These calculated values have been blurred a little, so none is exact

When substitutional Sr on the Hf site and W at a site normally held by Hf on neighbouring sites in baddeleyite-type HfO2 is calculated with approximate HSE06, the 0/-1 level, VBM-referenced is 3.27 eV.